Estimates, from a fitted model

# ML-estimated Debye temperature [K]; ML-estimated volume per atom [Å³ per atom]; ML-estimated ΔH_f [eV atom⁻¹]
CuCeAs2 is 269 20.0 -0.94
Er4Co7Sn6 is 315 18.26 -0.46
TaPbS1.6Se0.4 is 161 21.9 -0.94
AsIrAu is 233 16.53 -0.11
Cr0.17Mn0.83P is 577 12.64 -0.53
IrZrP is 377 15.27 -1.28
AuAl is 252 16.86 -0.41
Fe0.9Mn0.1 is 437 12.03 0.00
Pb2Ti4O is 246 17.05 -0.94
Pr4MgOs0.92Fe0.08 is 172 28.9 -0.17
ScZn2As2 is 314 19.50 -0.71
Au5Cu6Ca2 is 238 16.81 -0.26
Ga0.2Zr0.8 is 294 21.4 -0.34
RhLaGe is 231 21.7 -0.95
Fe3Mo8 is 427 14.47 0.03
monoclinic Sc4Ru2In0.9604Pb0.0196Ge4 [C2/m, monoclinic] is 336 17.81 -0.81
Zn2YSr2TlO7 is 366 14.04 -2.45
Dy2NiSi3 is 405 18.19 -0.86
Cu4YSe8 is 214 21.3 -0.54
NaLu(TeO4)2 [C2/c] is 372 12.26 -1.90
CeBSn is 325 20.7 -0.68
VLaSe2O8 is 340 13.77 -2.02
Si0.2N1.8 is 277 16.27 0.46
K0.874Cs0.076Co1.86Te2 is 169 24.9 -0.43
Ti0.82Ta0.18 is 270 17.63 0.00
Pd2Mn3Gd is 277 17.35 -0.47
Be13Tb is 903 9.63 -0.18
WCuBa2S6 is 234 23.6 -1.36
V5AsAl2 is 466 14.15 -0.43
cubic P4Ir2S [Fd-3m, cubic] is 404 15.87 -0.66
BaCaGe is 222 33.3 -0.65
BiSr2P2 is 227 28.7 -0.97